Estimates, from a fitted model

# ML-estimated linear thermal expansion coefficient [10⁻⁶/K]; ML-estimated Young's modulus [GPa]; ML-estimated room-temperature thermal conductivity [W/mK]; ML-estimated enthalpy of formation [eV/at.]; ML-estimated Debye θ [kelvin]
W0.05V0.95, 8.1, 110, 26, -0.03, 383
NiSiBr6, 28.1, 22, 1.0, -0.83, 152
Eu2NiO4, 9.6, 160, 4.2, -2.77, 369
LuTe2P3O13, 11.6, 80, 1.8, -2.29, 352
W2Bi2O7, 9.4, 110, 3.1, -1.77, 265
Mn0.2Fe0.8, 11.9, 210, 28, 0.01, 439
Eu2Rh2Se5, 11.8, 69, 1.6, -1.21, 203
Na0.99Fe0.6Ni0.4O2 [R-3m], 11.1, 160, 5.7, -1.72, 516
RbTb2SbS2O11, 13.3, 75, 1.3, -2.42, 319
LiBrO3, 43.2, 48, 1.4, -0.74, 322
La2.93Ca0.07GaO6, 10.2, 130, 2.5, -3.42, 383
Cu3Si3P8O29, 10.1, 100, 3.9, -2.38, 516
Al3Zn4Br2N5, 7.7, 140, 5.3, -1.05, 434
Ti3GaCN, 8.4, 310, 19, -1.19, 655
Ga0.97B0.03N, 4.3, 290, 48, -0.73, 638
CaMoN2, 7.2, 370, 26, -1.10, 679
EuYb, 29.3, 22, 1.7, -0.08, 114
Nd2S2O, 11.2, 100, 2.2, -2.96, 297
K0.28Rb0.72B5.67, 10.4, 240, 33, -0.14, 777
Al10GeAu6 [P3_221], 13.0, 120, 33, -0.37, 297
Co0.12Zn0.88O, 5.5, 120, 10, -1.74, 421
Cu2Os2Rh7, 8.5, 330, 53, 0.02, 413
Ba3MgMn2Sb2O13, 9.3, 150, 2.0, -2.46, 406
ZnGeSe2, 11.4, 49, 4.2, -0.57, 218
CaCoPO5, 9.9, 130, 3.5, -2.55, 523
Hf6OSiGe4 [P6_3/mmc], 9.2, 220, 11, -1.12, 335
Tb2MoS6 [C2/c], 11.7, 74, 1.9, -1.50, 279
RbGa5O8, 8.4, 130, 5.0, -2.26, 432
K2Fe2Al2O7, 9.7, 75, 3.9, -2.44, 415
GaF2 [I4/mmm], 19.0, 45, 3.7, -2.61, 276
TeS3, 27.1, 25, 1.6, 0.00, 175
CoGeC, 9.3, 240, 25, 0.13, 501